amorphous Hf57Nb29La8Ni6 oxide
functional: ML-r2SCAN+rVV10
remark: a learned potential made the glass
Young's modulus (Y): 117 GPa

a-ZrAlHfOx (Zr:Al:Hf = 40:32:28)
functional: ML-r2SCAN+rVV10
remark: a learned potential made the glass
Young's modulus (Y): 146 GPa

a-AlSiLaOx (Al:Si:La = 60:21:19)
functional: ML-r2SCAN+rVV10
remark: a learned potential made the glass
Young's modulus (Y): 104 GPa

a-AlTaGeOx (Al:Ta:Ge = 70:19:11)
functional: ML-r2SCAN+rVV10
remark: a learned potential made the glass
Young's modulus (Y): 135 GPa

a-(Hf₀.₈₄Zr₀.₁₆)O₂
functional: ML-r2SCAN+rVV10
remark: a learned potential made the glass
Young's modulus (Y): 150 GPa

a-Si-Sr-O-N (cation ratio Si:Sr = 79:21, N/(N+O) = 0.73)
functional: ML-r2SCAN+rVV10
remark: a learned potential made the glass
Young's modulus (Y): 143 GPa

amorphous As14Pb86
functional: ML-r2SCAN+rVV10
remark: a learned potential made the glass
Young's modulus (Y): 27.8 GPa

a-In–Ag–Se (45 at.% In, 19 at.% Ag and 36 at.% Se)
functional: ML-r2SCAN+rVV10
remark: a learned potential made the glass
Young's modulus (Y): 40.9 GPa

amorphous Ta55Y45 oxide
functional: ML-r2SCAN+rVV10
remark: a learned potential made the glass
Young's modulus (Y): 104 GPa

a-In-Sn-Ga-O (cation ratio In:Sn:Ga = 73:19:8)
functional: ML-r2SCAN+rVV10
remark: a learned potential made the glass
Young's modulus (Y): 113 GPa

a-Ge–Sb–Te–Se (11 at.% Ge, 51 at.% Sb, 14 at.% Te and 24 at.% Se)
functional: ML-r2SCAN+rVV10
remark: a learned potential made the glass
Young's modulus (Y): 26.1 GPa

a-Zr–N–O–H (45 at.% Zr, 41 at.% N, 6 at.% O and 8 at.% H, 2.644 g/cm3)
functional: ML-r2SCAN+rVV10
remark: a learned potential made the glass
Young's modulus (Y): 194 GPa

a-GaTaSiOx (Ga:Ta:Si = 52:28:20)
functional: ML-r2SCAN+rVV10
remark: a learned potential made the glass
Young's modulus (Y): 82 GPa

amorphous Ta89Si11 oxynitride with 20% N
functional: ML-r2SCAN+rVV10
remark: a learned potential made the glass
Young's modulus (Y): 110 GPa

amorphous Sn56Si31Al13 oxide
functional: ML-r2SCAN+rVV10
remark: a learned potential made the glass
Young's modulus (Y): 100 GPa

a-HfTaSiOx (Hf:Ta:Si = 55:39:6)
functional: ML-r2SCAN+rVV10
remark: a learned potential made the glass
Young's modulus (Y): 119 GPa

a-Si₀.₁₇₆B₀.₇₅₈C₀.₀₆₆:H (9 at.% H, 2.463 g/cm3)
functional: ML-r2SCAN+rVV10
remark: a learned potential made the glass
Young's modulus (Y): 263 GPa

a-Ga–Si–As–Se (40 at.% Ga, 5 at.% Si, 23 at.% As and 32 at.% Se)
functional: ML-r2SCAN+rVV10
remark: a learned potential made the glass
Young's modulus (Y): 51.4 GPa

amorphous Ti66N16Zn18
functional: ML-r²SCAN
remark: a learned potential made the glass; the modulus is about 15% above a fully relaxed glass's
Young's modulus (Y): 131 GPa

a-La-Ta-O-N (cation ratio La:Ta = 78:22, N/(N+O) = 0.5)
functional: ML-r2SCAN+rVV10
remark: a learned potential made the glass
Young's modulus (Y): 77 GPa

amorphous Ti37Ge33Bi30 oxide
functional: ML-r2SCAN+rVV10
remark: a learned potential made the glass
Young's modulus (Y): 71 GPa

amorphous zirconium silicon hafnium oxide (Si/(Zr+Si+Hf) = 0.28, Hf/(Zr+Si+Hf) = 0.19)
functional: ML-r2SCAN+rVV10
remark: a learned potential made the glass
Young's modulus (Y): 115 GPa

a-Hf–Te–Se (32 at.% Hf, 15 at.% Te and 53 at.% Se)
functional: ML-r2SCAN+rVV10
remark: a learned potential made the glass
Young's modulus (Y): 42.8 GPa

a-Cr–Mo–N (72 at.% Cr, 13 at.% Mo and 15 at.% N)
functional: ML-r²SCAN
remark: a learned potential made the glass; the modulus is about 15% above a fully relaxed glass's
Young's modulus (Y): 148 GPa

a-SiBPOx (Si:B:P = 65:28:7)
functional: ML-r2SCAN+rVV10
remark: a learned potential made the glass
Young's modulus (Y): 49.3 GPa

a-GeBKOx (Ge:B:K = 63:26:11)
functional: ML-r2SCAN+rVV10
remark: a learned potential made the glass
Young's modulus (Y): 38.9 GPa

a-LaAlZrOx (La:Al:Zr = 50:28:22)
functional: ML-r2SCAN+rVV10
remark: a learned potential made the glass
Young's modulus (Y): 98 GPa

a-TaInSnOx (Ta:In:Sn = 39:34:27)
functional: ML-r2SCAN+rVV10
remark: a learned potential made the glass
Young's modulus (Y): 109 GPa

amorphous Zr87Al8Ni5 oxide
functional: ML-r2SCAN+rVV10
remark: a learned potential made the glass
Young's modulus (Y): 140 GPa

Ta–Ti–Ni–B amorphous alloy (54 at.% Ta, 15 at.% Ti, 13 at.% Ni and 18 at.% B)
functional: ML-r²SCAN
remark: a learned potential made the glass; the modulus is about 15% above a fully relaxed glass's
Young's modulus (Y): 163 GPa

a-SiYAlOx (Si:Y:Al = 57:26:17)
functional: ML-r2SCAN+rVV10
remark: a learned potential made the glass
Young's modulus (Y): 86 GPa

a-Ni–B–N (80 at.% Ni, 3 at.% B and 17 at.% N, 2.387 g/cm3)
functional: ML-r2SCAN+rVV10
remark: a learned potential made the glass
Young's modulus (Y): 156 GPa